{"compound": "LuIr on an amorphous ZrO2 substrate", "method": "ML-r²SCAN", "remark": "a learned potential made the glass; this method failed a lab check", "WF_eff [eV]": 3.7}
{"compound": "crystalline W3Ta on amorphous ZrO2", "method": "ML-r²SCAN", "remark": "a learned potential made the glass; this method failed a lab check", "WF_eff [eV]": 3.9}
{"compound": "crystalline W3VC4 on amorphous Al2O3", "method": "ML-r²SCAN", "remark": "a learned potential made the glass; this method failed a lab check", "WF_eff [eV]": 4.2}
{"compound": "Tc3Si on an amorphous ZrO2 substrate", "method": "ML-r²SCAN", "remark": "a learned potential made the glass; this method failed a lab check", "WF_eff [eV]": 4.2}
{"compound": "largely disordered CaBi on an amorphous HfSiO4 substrate, with 2 interfacial O atoms per nm²", "method": "ML-r²SCAN", "remark": "a learned potential made the glass; this method failed a lab check", "WF_eff [eV]": 4.0}
{"compound": "HfY on an amorphous SiO2 substrate", "method": "ML-r²SCAN", "remark": "a learned potential made the glass; this method failed a lab check", "WF_eff [eV]": 3.2}
{"compound": "Mo on an amorphous HfSiO4 substrate", "method": "ML-r²SCAN", "remark": "a learned potential made the glass; this method failed a lab check", "WF_eff [eV]": 4.1}
{"compound": "InAg on an amorphous Al2O3 substrate", "method": "ML-r²SCAN", "remark": "a learned potential made the glass; this method failed a lab check", "WF_eff [eV]": 3.9}
{"compound": "IrW on an amorphous ZrO2 substrate, with 4.5 interfacial O atoms per nm²", "method": "ML-r²SCAN", "remark": "a learned potential made the glass; this method failed a lab check", "WF_eff [eV]": 4.7}
{"compound": "Pd3Ir on amorphous ZrO2", "method": "ML-r²SCAN", "remark": "a learned potential made the glass; this method failed a lab check", "WF_eff [eV]": 4.8}
{"compound": "crystalline Pd on amorphous HfO2", "method": "ML-r²SCAN", "remark": "a learned potential made the glass; this method failed a lab check", "WF_eff [eV]": 5.2}
{"compound": "Pt3Y on an amorphous Al2O3 substrate, with 7 interfacial O atoms per nm²", "method": "ML-r²SCAN", "remark": "a learned potential made the glass; this method failed a lab check", "WF_eff [eV]": 5.5}
{"compound": "Al3Sr on an amorphous SiO2 substrate", "method": "ML-r²SCAN", "remark": "a learned potential made the glass; this method failed a lab check", "WF_eff [eV]": 3.0}
{"compound": "AgIr on an amorphous ZrO2 substrate, with 7 interfacial O atoms per nm²", "method": "ML-r²SCAN", "remark": "a learned potential made the glass; this method failed a lab check", "WF_eff [eV]": 5.6}
{"compound": "AuCu on an amorphous ZrO2 substrate", "method": "ML-r²SCAN", "remark": "a learned potential made the glass; this method failed a lab check", "WF_eff [eV]": 4.4}
{"compound": "largely disordered LuZn on an amorphous ZrO2 substrate", "method": "ML-r²SCAN", "remark": "a learned potential made the glass; this method failed a lab check", "WF_eff [eV]": 3.5}